Neural-network predictions for materials that may not exist:

When Pt2Zn6Fe intermetallic [C2/m] is calculated with ML-DFT-r2SCAN, the absorption cross section per unit volume of a small sphere in water from 400 to 700 nm is 14.5 μm²/μm³.
When Sc2P3Al [P6_3/mmc] is calculated with ML-DFT-r2SCAN, the absorption cross section per unit volume of a small sphere in water from 400 to 700 nm is 9.8 μm²/μm³.
We ran ML-DFT-r2SCAN on Ba2Pd4BiAs3 [P4/m] and found that its absorption cross section per unit volume of a small sphere in water from 400 to 700 nm is 26.0 μm²/μm³.
When Zr5Mn4Rh intermetallic [P4/mmm] is calculated with ML-DFT-r2SCAN, the absorption cross section per unit volume of a small sphere in water from 400 to 700 nm is 16.5 μm²/μm³.
When Co2VIn intermetallic [P4/mmm] is calculated with ML-DFT-r2SCAN, the absorption cross section per unit volume of a small sphere in water from 400 to 700 nm is 8.33 μm²/μm³.
When Au2NIn [Fm-3m] is calculated with ML-DFT-r2SCAN, the absorption cross section per unit volume of a small sphere in water from 400 to 700 nm is 14.4 μm²/μm³.
When ScPt2Ge (scandium platinum germanide) [R3] is calculated with ML-DFT-r2SCAN, the absorption cross section per unit volume of a small sphere in water from 400 to 700 nm is 11.6 μm²/μm³.
When Ca2AsIr2Pt4 [P4/mmm] is calculated with ML-DFT-r2SCAN, the absorption cross section per unit volume of a small sphere in water from 400 to 700 nm is 14.9 μm²/μm³.
When Ni7AlSb2P2 [I4/mmm] is calculated with ML-DFT-r2SCAN, the absorption cross section per unit volume of a small sphere in water from 400 to 700 nm is 16.5 μm²/μm³.
When N3Rh4Sb4 [I-4] is calculated with ML-DFT-r2SCAN, the absorption cross section per unit volume of a small sphere in water from 400 to 700 nm is 12.0 μm²/μm³.
We ran ML-DFT-r2SCAN on Mn2Pd3AuSn4 [P-4m2] and found that its absorption cross section per unit volume of a small sphere in water from 400 to 700 nm is 19.6 μm²/μm³.
We ran ML-DFT-r2SCAN on HfMn4Ir [F-43m] and found that its absorption cross section per unit volume of a small sphere in water from 400 to 700 nm is 11.2 μm²/μm³.
When NbZn3Mo4 intermetallic [P4/mmm] is calculated with ML-DFT-r2SCAN, the absorption cross section per unit volume of a small sphere in water from 400 to 700 nm is 9.7 μm²/μm³.
When Nb14CuSiP14 [P41212] is calculated with ML-DFT-r2SCAN, the absorption cross section per unit volume of a small sphere in water from 400 to 700 nm is 12.8 μm²/μm³.
When MgZrZnRh [P4/mmm] is calculated with ML-DFT-r2SCAN, the absorption cross section per unit volume of a small sphere in water from 400 to 700 nm is 15.3 μm²/μm³.
We ran ML-DFT-r2SCAN on Ca2AgPd3Ge4 [P-4m2] and found that its absorption cross section per unit volume of a small sphere in water from 400 to 700 nm is 37.0 μm²/μm³.
When Hf2AgN (hafnium silver nitride) [P6_3/mmc] is calculated with ML-DFT-r2SCAN, the absorption cross section per unit volume of a small sphere in water from 400 to 700 nm is 20.3 μm²/μm³.
When Mn4Ga5AgP3Ir2 [P4_2/mnm] is calculated with ML-DFT-r2SCAN, the absorption cross section per unit volume of a small sphere in water from 400 to 700 nm is 12.9 μm²/μm³.
We ran ML-DFT-r2SCAN on Dy2MgZn5 intermetallic [Amm2] and found that its absorption cross section per unit volume of a small sphere in water from 400 to 700 nm is 16.8 μm²/μm³.
We ran ML-DFT-r2SCAN on MgPd2In2 intermetallic [Pmmn] and found that its absorption cross section per unit volume of a small sphere in water from 400 to 700 nm is 28.9 μm²/μm³.
We ran ML-DFT-r2SCAN on Y6Fe3Ni intermetallic [P-6m2] and found that its absorption cross section per unit volume of a small sphere in water from 400 to 700 nm is 17.1 μm²/μm³.
We ran ML-DFT-r2SCAN on Mg14InSe (magnesium indium selenide) [P-3m1] and found that its absorption cross section per unit volume of a small sphere in water from 400 to 700 nm is 7.12 μm²/μm³.
We ran ML-DFT-r2SCAN on Ba3SrZn4Ga6Ge2Rh4 [Fmmm] and found that its absorption cross section per unit volume of a small sphere in water from 400 to 700 nm is 19.8 μm²/μm³.
We ran ML-DFT-r2SCAN on Hf3Cu7Si4Ni [I4/mmm] and found that its absorption cross section per unit volume of a small sphere in water from 400 to 700 nm is 14.4 μm²/μm³.
When TiNi5Sb [P4/mmm] is calculated with ML-r²SCAN+rVV10, the absorption cross section per unit volume of a small sphere in water from 400 to 700 nm is 11.7 μm²/μm³.
When Ba2Sc3Al21In6Fe4 [P2/m] is calculated with ML-DFT-r2SCAN, the absorption cross section per unit volume of a small sphere in water from 400 to 700 nm is 10.0 μm²/μm³.
When LaNi2Sb2 (lanthanum nickel antimonide) [P4/nmm] is calculated with ML-DFT-r2SCAN, the absorption cross section per unit volume of a small sphere in water from 400 to 700 nm is 17.7 μm²/μm³.
We ran ML-DFT-r2SCAN on Y3Ni7Ga4 [C2/m] and found that its absorption cross section per unit volume of a small sphere in water from 400 to 700 nm is 18.1 μm²/μm³.
We ran ML-DFT-r2SCAN on Ta3Mn2VPd12 [R3m] and found that its absorption cross section per unit volume of a small sphere in water from 400 to 700 nm is 10.4 μm²/μm³.
When C4Al5 [Cmmm] is calculated with ML-DFT-r2SCAN, the absorption cross section per unit volume of a small sphere in water from 400 to 700 nm is 3.90 μm²/μm³.
When Ni3CO2 [Immm] is calculated with ML-DFT-r2SCAN, the absorption cross section per unit volume of a small sphere in water from 400 to 700 nm is 22.7 μm²/μm³.
We ran ML-DFT-r2SCAN on CaDy2Al [P63/mmc] and found that its absorption cross section per unit volume of a small sphere in water from 400 to 700 nm is 23.4 μm²/μm³.